Surrogate-model predictions

Formula & Space group & Case & Functional & Result \\
\hline
A-type La$_2$O$_3$ & - & complex of a silver dopant on a lanthanum site and vanadium in an interstitial position & ML-predicted DFT-HSE06 & E$_b$ ((Ag$_{\mathrm{La}}$-vanadium$_{\mathrm{i}}$)[2-] formed from Ag$_{\mathrm{La}}$[2-] + vanadium$_{\mathrm{i}}$[0], positive = bound) 0.72 eV \\
zinc-blende InP & F-43m & Lu on In's site next to Y on In's site & ML-estimated DFT-HSE06 & E$_b$ (neutral defects, positive = bound) -0.03 eV \\
HfZrO$_4$ (hafnium zirconium oxide) & Pc, no. 7 & Zn$_{\mathrm{Zr}}$-H$_{\mathrm{i}}$ complex, ordered mixed crystal & estimated DFT-HSE06 & E$_b$ (E$_F$ at midgap, positive = bound) 0.97 eV \\
4H-SiC & P63mc & K on Si's site next to a vacancy of C & ML-DFT-HSE06 & E$_b$ ((K$_{\mathrm{Si}}$-V$_{\mathrm{C}}$)[+] formed from K$_{\mathrm{Si}}$[-] + V$_{\mathrm{C}}$[2+], positive = bound) 4.92 eV \\
α-quartz GeO$_2$ & P3$_1$21, no. 152 & Ga$_{\mathrm{O}}$-Zr$_{\mathrm{Ge}}$ complex & ML-DFT-HSE06 & E$_b$ ((Ga$_{\mathrm{O}}$-Zr$_{\mathrm{Ge}}$)[3+] formed from Ga$_{\mathrm{O}}$[3+] + Zr$_{\mathrm{Ge}}$[0], positive = bound) 0.94 eV \\
Cu2O & Pn-3m & Mo on Cu's site next to a vacancy of Cu & ML-estimated DFT-HSE06 & E$_b$ (E$_F$ at the VBM, positive = bound) 0.42 eV \\
ZB GaAs & - & B$_{\mathrm{Ga}}$-F$_{\mathrm{As}}$ complex & ML-predicted DFT-HSE06 & E$_b$ ((B$_{\mathrm{Ga}}$-F$_{\mathrm{As}}$)[0] formed from B$_{\mathrm{Ga}}$[0] + F$_{\mathrm{As}}$[0], positive = bound) 0.47 eV \\
MgO (magnesium oxide) & Fm$\bar{3}$m, no. 225 & P$_{\mathrm{Mg}}$-Sn$_{\mathrm{Mg}}$ complex & surrogate DFT-HSE06 & E$_b$ ((P$_{\mathrm{Mg}}$-Sn$_{\mathrm{Mg}}$)[5+] formed from P$_{\mathrm{Mg}}$[3+] + Sn$_{\mathrm{Mg}}$[2+], positive = bound) -1.92 eV \\
Si2N2O & Cmc21 & As on N's site next to K on Si's site & ML-predicted DFT-HSE06 & E$_b$ ((As$_{\mathrm{N}}$-K$_{\mathrm{Si}}$)[2-] formed from As$_{\mathrm{N}}$[0] + K$_{\mathrm{Si}}$[2-], positive = bound) 1.89 eV \\
wurtzite AlN & P63mc & W on Al's site next to interstitial N & ML-predicted DFT-HSE06 & E$_b$ ((W$_{\mathrm{Al}}$-N$_{\mathrm{i}}$)[3+] formed from W$_{\mathrm{Al}}$[2+] + N$_{\mathrm{i}}$[+], positive = bound) -0.1 eV \\
wurtzite ZnO & - & Se$_{\mathrm{O}}$-V$_{\mathrm{O}}$ complex & surrogate DFT-HSE06 & E$_b$ (neutral defects, positive = bound) 0.29 eV \\
CuAu-I ordered InGaAs2 & P-4m2 & Ge on In's site next to a vacancy of In, an ordered alloy & estimated DFT-HSE06 & E$_b$ (neutral defects, positive = bound) 0.93 eV \\
α-Al$_2$O$_3$ & R$\bar{3}$c, no. 167 & Ba$_{\mathrm{Al}}$-Mn$_{\mathrm{Al}}$ complex & ML-estimated DFT-HSE06 & E$_b$ ((Ba$_{\mathrm{Al}}$-Mn$_{\mathrm{Al}}$)[+] formed from Ba$_{\mathrm{Al}}$[0] + Mn$_{\mathrm{Al}}$[+], positive = bound) 1.06 eV \\
diamond-cubic Ge & Fd-3m & Te on Ge's site next to interstitial O & ML-DFT-HSE06 & E$_b$ ((Te$_{\mathrm{Ge}}$-O$_{\mathrm{i}}$)[2+] formed from Te$_{\mathrm{Ge}}$[2+] + O$_{\mathrm{i}}$[0], positive = bound) 0.11 eV \\
wurtzite GaN & P63mc & Sn on Ga's site next to Y on Ga's site & ML-DFT-HSE06 & E$_b$ ((Sn$_{\mathrm{Ga}}$-Y$_{\mathrm{Ga}}$)[+] formed from Sn$_{\mathrm{Ga}}$[+] + Y$_{\mathrm{Ga}}$[0], positive = bound) -0.03 eV \\
bixbyite Sc$_2$O$_3$ & - & As$_{\mathrm{O}}$-V$_{\mathrm{O}}$ complex & estimated DFT-HSE06 & E$_b$ ((As$_{\mathrm{O}}$-V$_{\mathrm{O}}$)[3+] formed from As$_{\mathrm{O}}$[+] + V$_{\mathrm{O}}$[2+], positive = bound) 0.65 eV \\